A fitted model's guesses for possibly hypothetical materials (not first-principles results).

Calculations on the (0001) surface plane of Mg2NCl (R-3m) with ML-r2SCAN+rVV10 yield a surface energy per unit area of 0.65 J m⁻².